Machine-learning estimates, not calculations

| Crystal | Functional | Remark | Work of separation [J/m²] |
|---|---|---|---|
| Bi4Se3(0001)/InP(111)A junction | estimated r²SCAN+rVV10 | this method failed a lab check: work of separation | 0.5 |